Machine-learning estimates for real and hypothetical materials.

[ML-r2SCAN+rVV10] Ba(110)/ZrO2-terminated BaZrO3(001) (remark: this method failed a lab check): reversible work per unit area to separate the interface into two free surfaces = 1.3 J m⁻²
[ML-r2SCAN+rVV10] Be(0001)/La2SiO5(−101) (remark: this method failed a lab check): reversible work per unit area to separate the interface into two free surfaces = 0.9 J m⁻²
[ML-r2SCAN+rVV10] Ce(001) on VB(111) (CrB structure) (remark: this method failed a lab check): reversible work per unit area to separate the interface into two free surfaces = 3.4 J m⁻²
[ML-r2SCAN+rVV10] TiN(001)/RuB2(110) (remark: this method failed a lab check): reversible work per unit area to separate the interface into two free surfaces = 2.1 J m⁻²